Estimated by a model fitted to DFT

Q: What does surrogate r2SCAN+rVV10 give for Fm-3m TiC(100) on Fmmm Cs2P3(001) (remark: this method failed a lab check: work of separation)?
A: The work of separation is 0.31 J/m².

Q: What does surrogate r2SCAN+rVV10 give for P6/mmm ScB2(11-20) on Pnma SnSe(100) (remark: this method failed a lab check: work of separation)?
A: The work of separation is 1.56 J/m².

Task: estimate the surrogate r2SCAN+rVV10 result for a Ru (0001) coating on 4H-type SiC (10−10) (remark: this method failed its lab check).
Answer: work of separation 3.6 J/m²

Task: estimate the surrogate r2SCAN+rVV10 result for ThSe (100)/TiAl (001).
Answer: work of separation 2.29 J/m²

Q: What does surrogate r2SCAN+rVV10 give for Co2MnGa (100)/SrMoO4 (001) (remark: this method failed a lab check: work of separation)?
A: The work of separation is 1.62 J/m².

Task: estimate the surrogate r2SCAN+rVV10 result for Pbcn FeAl3Si2(110) on I4/mmm VNi3(101).
Answer: work of separation 4.44 J/m²

Task: estimate the surrogate r2SCAN+rVV10 result for P42/mnm MoO2(100) on Pn-3m Ag2O(100) (remark: this method failed a lab check: work of separation).
Answer: work of separation 2.54 J/m²

Q: What does surrogate r2SCAN+rVV10 give for Pm-3n Nb3Pt(110) on Cmcm FeAl6(100)?
A: The work of separation is 4.3 J/m².

Q: What does surrogate r2SCAN+rVV10 give for Pm-3m VIr3(111) on Pmmn Cu3Sn(100)?
A: The work of separation is 4.07 J/m².

Task: estimate the surrogate r2SCAN+rVV10 result for Bi2Ti4O11 (100)/LiOH (001).
Answer: work of separation 0.23 J/m²

Q: What does surrogate r2SCAN+rVV10 give for α-W (111)/ZrIr3 (110)?
A: The work of separation is 6.51 J/m².

Task: estimate the surrogate r2SCAN+rVV10 result for TaNi3 (001)/NiSi (011).
Answer: work of separation 3.81 J/m²

Q: What does surrogate r2SCAN+rVV10 give for α-W (110)/NaMgF3 (010) (remark: this method failed a lab check: work of separation)?
A: The work of separation is 0.81 J/m².

Task: estimate the surrogate r2SCAN+rVV10 result for HfTe2 (0001)/TaP (001).
Answer: work of separation 1.92 J/m²

Q: What does surrogate r2SCAN+rVV10 give for RbTmO2 (0001)/KAuO2 (010)?
A: The work of separation is 0.69 J/m².

Task: estimate the surrogate r2SCAN+rVV10 result for Cmcm VB(111) on I4/mmm Sr2ZnN2(110) (remark: this method failed a lab check: work of separation).
Answer: work of separation 1.88 J/m²